Rough figures, taken from calculations and perturbed at random.

We report the approximate hybrid DFT (HSE06) Em (3D) for Mg migration by the interstitial mechanism in BAs (F-43m, zinc-blende, charge +2) as about 2.1 eV.
In this work, the binding energy of the complex (N_O^+2 + V_O^+2 ⇌ (N_O–V_O)^+4, positive means attraction) for the (N_O + V_O) complex in hexagonal lanthanum sesquioxide (remark: the host may rearrange around N_O(+2); a level of N_O–v_O may be missing) at the approximate hybrid DFT (HSE06) level is -0.3 eV.
With approximate hybrid DFT (HSE06), the binding energy of the complex (Fermi level at the valence band maximum, positive means attraction) for the (N_O + V_Mg) complex in MgO (magnesium monoxide) (remark: N_O–v_Mg(+5) may not be converged; N_O–v_Mg can rearrange into a lower defect; N_O(+4) may not be converged) is 5.4 eV.
The approximate HSE06+SOC prediction for the segregation energy relative to the bulk of substitutional In on Si site 4 (1 Ti and 4 Si neighbors) in layer 3 of the a-Ti0.50Si0.50/Si interface (sample 9) is -1.63 eV.
For the maximum E_saddle among steps that move the dopant of Cl migration by the vacancy mechanism in GeO2 (P3121, α-quartz, on O's site, paired with a vacancy of O, charge +3) (remark: The guest and the vacancy have formal charges of one sign, so they may repel, and be kept together only by the definition), approximate DFT (r2SCAN) yields 0.99 eV.
For Al on Si's site next to C on N's site in Si2N2O (Cmc21), the lowest energy found relative to the nearest-neighbour configuration for defects 3.47 Å apart in charge state -2 at the approximate DFT (r2SCAN) level of theory is about -0.71 eV.
